ML estimates for materials that may not exist

formula & theory & γ$_{int}$ [J/m^2] \\
\hline
Ta$_{3}$B$_{4}$/ZnO (000$\bar{1}$) Schottky junction & ML-r2SCAN & -0.53 \\